Surrogate-model predictions

According to ML-predicted HSE06 hybrid DFT, P on O's site next to Zn on Zr's site in monoclinic ZrO2 [P21/c] (remark: shallow levels aren't counted) has an ε(7+/5+) − E$_{v}$ of 0.48 eV.
At the ML-predicted HSE06 hybrid DFT level, Sn on Al's site next to a vacancy of Al in α-Al2O3 [R-3c] (remark: shallow levels aren't counted) shows an ε(-/2-) − E$_{v}$ of 1.6 eV.
According to ML-predicted HSE06 hybrid DFT, the Co$_\text{i}$-Si$_\text{i}$ associate in elemental silicon (Si) has an E$_{bind}$ (neutral pair from neutral constituents, > 0 is attractive) of 1.56 eV.
At the ML-HSE06 hybrid DFT level, the K$_\text{i}$-O$_\text{i}$ associate in beta-trisilicon tetranitride shows an E$_{bind}$ (neutral pair from neutral constituents, > 0 is attractive) of 4.28 eV.
At the ML-HSE06 hybrid DFT level, the La$_\text{Al}$-H$_\text{i}$ associate in aluminium nitride (AlN) shows an E$_{bind}$ (neutral pair from neutral constituents, > 0 is attractive) of 0.27 eV.
According to ML-HSE06 hybrid DFT, the B$_\text{C}$-Va$_\text{C}$ associate in diamond (carbon) has an E$_{bind}$ (Fermi level at the valence band maximum, > 0 is attractive) of 3.79 eV.
According to surrogate HSE06 hybrid DFT, the Mg$_\text{Si}$-Pt$_\text{C}$ associate in 4H-carborundum [P6$_{3}$mc, hexagonal] has an E$_{bind}$ (Fermi level in the middle of the gap, > 0 is attractive) of 2.42 eV.
At the ML-estimated r2SCAN meta-GGA level, F migration by the vacancy mechanism in ZnTe [F-43m] (zinc-blende, on Te's site, paired with a vacancy of Te, charge +1) shows a migration barrier of 1.96 eV.
According to ML-predicted HSE06 hybrid DFT, the C$_\text{O}$-N$_\text{O}$ associate in zircon (ZrSiO$_{4}$) has an E$_{bind}$ (neutral pair from neutral constituents, > 0 is attractive) of 2.36 eV.
At the ML-HSE06 hybrid DFT level, Nb on Hf's site next to P on Hf's site in HfO2 [Pca21] shows an E$_{bind}$ ((Nb$_\text{Hf}$–P$_\text{Hf}$)$^{-}$ formed from Nb$_\text{Hf}^{0}$ + P$_\text{Hf}^{-}$, > 0 is attractive) of 0.34 eV.
According to ML-predicted HSE06 hybrid DFT, the Ta$_\text{Sn}$-Va$_\text{O}$ associate in alpha-tin(II) oxide has an E$_{bind}$ ((Ta$_\text{Sn}$–Va$_\text{O}$)$^{+}$ formed from Ta$_\text{Sn}^{+}$ + Va$_\text{O}^{0}$, > 0 is attractive) of 0.02 eV.
According to ML-predicted HSE06 hybrid DFT, the As$_\text{O}$-S$_\text{O}$ associate in bixbyite diindium trioxide [Ia-3, cubic] (remark: shallow levels aren't counted) has an ε(3+/+) − E$_{v}$ of 1.53 eV.
At the ML-estimated r2SCAN meta-GGA level, lutetium interstitial migration in yttrium oxide fluoride (YOF) [R-3m, rhombohedral] (rhombohedral, q = +3) shows a migration barrier of 2.16 eV.
At the ML-predicted HSE06 hybrid DFT level, the Be$_\text{Hf}$-Ta$_\text{Hf}$ associate in ordered Hf$_{0.5}$Zr$_{0.5}$O$_{2}$ [Pc, monoclinic] (modeled as an ordered alloy) shows an E$_{bind}$ ((Be$_\text{Hf}$–Ta$_\text{Hf}$)$^{2-}$ formed from Be$_\text{Hf}^{2-}$ + Ta$_\text{Hf}^{0}$, > 0 is attractive) of 0.17 eV.
At the ML-predicted HSE06 hybrid DFT level, the Cu$_\text{Ti}$-Y$_\text{Ti}$ associate in anatase titanium(IV) oxide [I4$_{1}$/amd, tetragonal] (remark: shallow levels aren't counted) shows an E$_{c}$ − ε(+/0) of 2.85 eV.
At the ML-predicted HSE06 hybrid DFT level, the F$_\text{S}$-Zn$_\text{Mo}$ associate in 2H-moly disulfide shows an E$_{bind}$ (Fermi level at the conduction band minimum, > 0 is attractive) of 1.18 eV.